About these data: all values are estimated by a machine-learned model of the named method and are neither calculated nor measured. Some random noise has been added.

Estimated r2SCAN interfacial segregation energy (energy at the preferred interface site, taking the semiconductor interior as zero) for the Pt interstitial at the Si(111) face beneath a layer of WP2 (remark: an idealized interface): -2.1 eV.
For the Cr(110)/rock salt-type MgO(001) boundary decorated with 7.6 atoms/nm² of N (remark: this method failed a lab check: a work of adhesion's change between two substrates), the relaxed work of separation (impurity left on the energetically preferred surface) at the estimated r2SCAN+rVV10 level of theory is about 0.73 J/m2.
Next is the vacancy-centred MgTe3V cluster in germanium (remark: all defects neutral), where estimated HSE06 puts the total binding energy at about 8.23 eV.
The estimated r2SCAN data give the bulk-to-interface transfer energy (dopant energy at the best interface site minus that in the semiconductor) for the Ti interstitial at the junction of Hf4CuSi4 (relaxed from COD 7213544) and Si(001) (remark: an idealized interface) as -2.32 eV.
For the relaxed work of separation (impurity left on the energetically preferred surface) for Co(0001) deposited over 1/4 ML of O on ZrO2(101) (tetragonal zirconia structure) (remark: not checked against measurements), the estimated r2SCAN value is 1.23 J/m2.
[estimated r2SCAN+rVV10] The relaxed separation work (lower of the values for leaving the impurity on the film or on the substrate) for a film of Os(0001) on B-ended aluminium diboride-type NbB2(0001) with C at 8.6 atoms per nm² at the interface (remark: this method has passed no lab check, and failed one on pairs that react) is about 3.2 J/m2.
Estimated HSE06 interstitial detachment energy (cost of moving the added interstitial far from the cluster, all species neutral) for the Nb_i defect added to a vacancy with four Be on neighbouring lattice sites in Ge: about 2.40 eV.
For reference, the estimated HSE06 complex binding energy (sum of the two neutral formation energies minus that of the neutral pair) for a single Ag interstitial adjacent to a single Cr atom replacing Si in SiGe (F-43m) is 2.90 eV.
For the defect-pair binding energy (all species neutral, positive for attraction) of Si substituting for Zn with the F-on-O substitution as its nearest neighbour in ZnO (P63mc), estimated HSE06 yields about -0.5 eV.
In estimated r2SCAN, the separation energy per unit area (after relaxation, impurity kept on the side that minimizes the energy) associated with Ag(001) bonded to SnO2(101) (rutile structure) with 1.10 ML of Cl in between (remark: not checked against measurements) is 0.0 J/m².
For SiGe, ordered as zinc blende (the real alloy is random) with substitutional Bi on the Si site sitting right next to Cr at a site normally held by Si, the neutral-pair binding energy at the estimated HSE06 level of theory is 1.3 eV.
Note on substitutional Hf on the Si site with Ni on the Si sublattice as its nearest neighbour in Si (Fd-3m): pair binding energy (neutral charge states, negative if unbound) with estimated HSE06 is 1.48 eV.
In the estimated HSE06 description of a single S2AlV defect in silicon, the vacancy-dopant cluster binding energy (amount by which the neutral cluster lies below all its isolated neutral parts) is 6.7 eV.
Modelling Sn on a host lattice site at the interface between Mo and Ge(111) (remark: an idealized interface) with estimated r2SCAN, one finds that the segregation energy is -0.3 eV.
Note that the estimated HSE06 pair binding strength (energy by which the neutral pair lies below its separate neutral constituents) for the nearest-neighbour pair of B at a site normally held by Hf and Fe on the Si sublattice in hafnon, HfSiO4 is about 1.8 eV.
What does estimated r2SCAN give for the bulk-to-interface transfer energy (dopant energy at the best interface site minus that in the semiconductor) of Se at a site normally held by Si sitting between the NbPt2 film and the Si(111) surface (remark: an idealized interface)? -2.1 eV.
